# Properties predicted by machine learning for materials that may not exist

formula & symmetry & functional & remark & result \\
\hline
Ba$_{11}$HfNb$_{14}$O$_{48}$ (001) surface & P$\bar{1}$ & ML-DFT-r2SCAN & - & ionization energy 5.97 eV \\
Ca$_3$SnTe$_6$As$_2$O & C2/m & ML-DFT-r2SCAN & - & r2SCAN high-frequency relative permittivity 17.7 \\
TiNi$_4$Pd & F$\bar{4}$3m & ML-DFT-r2SCAN & - & orientation-averaged linear expansion coefficient α(300 K) 10.3 10⁻⁶/K \\
MgPd14Sb & P4/mmm & ML-DFT-r2SCAN & - & plasma frequency 3.76 eV \\
NaTlTa$_2$O$_7$ & Imma & ML-DFT-r2SCAN & - & r2SCAN high-frequency relative permittivity 5.20 \\
MnGeF$_6$ & P1 & ML-r²SCAN+U and HSE06 & - & electronic part of the relative permittivity (ε$_{el}$) 2.12 \\
Y$_2$MgHf$_6$O$_{16}$ & R$\bar{3}$ & ML-DFT-r2SCAN & without LO-TO splitting & highest-frequency Γ mode without LO–TO splitting 749 cm-1 \\
Pt(111) on WO3(001) (monoclinic tungsten trioxide structure) & - & ML-r²SCAN+rVV10 & this method failed a lab check & work of separation W$_{sep}$ 0.57 J m⁻² \\